Machine-learning estimates, not calculations

[estimated HSE06] α-quartz SiO2, complex of lithium replacing a silicon atom and tin substituting for silicon: reaction energy gain for Li_Si(+1) + Sn_Si(0) → Li_Si–Sn_Si(+1) = 1.24 eV
[estimated HSE06] monoclinic ZrO2, Cl on O's site next to Hf on Zr's site: defect-pair binding energy for Cl_O(0) + Hf_Zr(0) → Cl_O–Hf_Zr(0) = 0.09 eV
[ML-estimated HSE06] c-BN, Ga on B's site next to P on N's site: binding energy of the complex formed via Ga_B(0) + P_N(0) → Ga_B–P_N(0) = -0.54 eV
[estimated HSE06] diamond cubic silicon, substitutional As dopant complexed with vanadium in an interstitial position: E_b (neutral pair from neutral constituents, energy released on pairing) = 0.49 eV
[ML-estimated HSE06] monoclinic HfO2, Ba on Hf's site next to P on O's site: binding energy of the +1 complex = 2.91 eV
[ML-predicted HSE06] 4H-SiC (P63mc), substitutional S on the C site immediately neighbouring the Be_C substitutional defect: energy gain upon Be_C(-2) + S_C(+2) → Be_C–S_C(0) = 2.01 eV
[ML-HSE06] β-Si3N4 (P63/m), La substituting for Si next to a Na atom at an interstitial site: binding energy (positive if they attract) (between neutral defects) = 5.02 eV
[ML-predicted HSE06] hexagonal La2O3, 1NN complex of one Ga atom in place of a host O atom with Cl substituting for O: charge-conserving binding energy for Cl_O(0) + Ga_O(-3) → Cl_O–Ga_O(-3) = 0.67 eV
[estimated HSE06] θ-Al2O3, complex of germanium substituting for aluminum and nitrogen replacing an oxygen atom: E_B (neutral) = 4.38 eV
[surrogate HSE06] sinoite (Si2N2O), nearest-neighbour pair of the C interstitial and Te at a site normally held by O: complex binding energy for total charge 0 = 1.03 eV
[surrogate HSE06] bulk 2H-MoS2, Al on Mo's site next to W on Mo's site: binding energy (positive if they attract) (Al_Mo(-2) + W_Mo(0) → Al_Mo–W_Mo(-2)) = -0.09 eV
[ML-estimated HSE06] HfZrO4 (Pc), N_O-O_i complex, an ordered alloy: binding energy with pair and constituents neutral = 1.3 eV
[ML-estimated HSE06] β-Ga2O3, O monovacancy immediately neighbouring substitutional As on the O site: fixed-charge binding energy for As_O(+1) + v_O(+2) → As_O–v_O(+3) = 0.22 eV
[ML-predicted HSE06] hafnon, HfSiO4, complex of the Al_Si substitutional defect and Mg on the Si sublattice at nearest-neighbour separation: neutral binding energy = 0.84 eV
[ML-estimated HSE06] bulk 2H-WSe2, 1NN complex of Br at a site normally held by Se with N at an interstitial site: binding energy with the Fermi level at the conduction band's bottom = 0.74 eV
[ML-HSE06] wurtzite AlN, complex of Se at a N site and an extra, interstitial H atom: binding energy (positive if they attract) (Se_N(+1) + H_i(-1) → Se_N–H_i(0)) = 0.91 eV
[ML-predicted HSE06] crystalline InGaZnO4, with Ga and Zn ordered in rows, Fe interstitial with a single Ca atom replacing Zn as its nearest neighbour: binding energy (positive if they attract) (between neutral defects) = 0.13 eV
[estimated HSE06] zinc-blende InP, As_In-B_In pair: binding energy of the pair in charge state +1 = 0.08 eV
[ML-HSE06] Ge, vanadium interstitial next to hafnium on a lattice site: complex binding energy for (Hf_Ge–vanadiumᵢ)[0] formed from Hf_Ge[0] + vanadiumᵢ[0] (positive if bound) = 0.41 eV
[ML-HSE06] zircon, ZrSiO4, F on the O site paired with Mo replacing a Zr atom: binding energy for F_O(-1) + Mo_Zr(-1) → F_O–Mo_Zr(-2) = 0.45 eV
[ML-HSE06] anatase (TiO2), Be-on-Ti substitution as a nearest neighbour of a single Al atom replacing Ti: binding energy (positive if they attract) (between neutral defects) = 0.79 eV
[estimated HSE06] cubic In2O3, nearest-neighbour configuration of N at an interstitial site and Re at a site normally held by In: pair binding energy (Re_In(+3) + N_i(+1) → Re_In–N_i(+4)) = -0.21 eV
[surrogate HSE06] ZB GaAs, nearest-neighbor pair of an arsenic vacancy and strontium substituting for gallium: binding energy for Sr_Ga(-1) + v_As(-1) → Sr_Ga–v_As(-2) = 0.89 eV
[ML-HSE06] In0.5Ga0.5As, with In and Ga in alternate (001) planes (the real alloy is mostly random), Al_Ga-Si_Ga complex: energy gain upon Al_Ga(0) + Si_Ga(+1) → Al_Ga–Si_Ga(+1) = -0.03 eV
[ML-HSE06] wurtzite GaN, extra, interstitial N atom next to an O atom at an interstitial site: equilibrium binding energy at mid-gap = 1.32 eV
[estimated HSE06] wurtzite ZnO, Ag_Zn substitutional defect next to As on the Zn sublattice: binding energy at E_F = the conduction band's bottom = 0.73 eV
[ML-HSE06] α-SnO (P4/nmm), nearest-neighbour configuration of an empty Sn lattice site and Re on the Sn sublattice: charge-neutral pair binding energy = 2.34 eV